SrNb2V2O11 (R-3m), Nb and V on each other's sites, charge: 0
functional: ML-r2SCAN meta-GGA
ΔE for site exchange of a nearby atom pair: 1.64 eV

MnCo$_{2}$Ni$_{5}$ (#42)
functional: ML-r2SCAN meta-GGA
compression modulus: 201 GPa

HfZn (#221), (110) slab
functional: ML-r2SCAN meta-GGA
OH adsorption energy (r2SCAN): -2.40 eV

Ba$_{6}$PtCuAu$_{2}$ (#146), (0001) slab
functional: ML-r2SCAN meta-GGA
surface energy σ: 0.34 J/m^2